formula	space group	theory	average interband ε₂ between 800 and 2500 nm
hexagonal SrMgSc2Al3PtAu5	P-6m2, #187	ML-r²SCAN	32
orthorhombic Sr2RhAuAl4	Amm2, #38	ML-r²SCAN	32
tetragonal Ni16Ag12B3N	P4/mmm, #123	ML-r²SCAN	44
tetragonal SrCu6Si2	P4/mmm, #123	ML-r²SCAN	30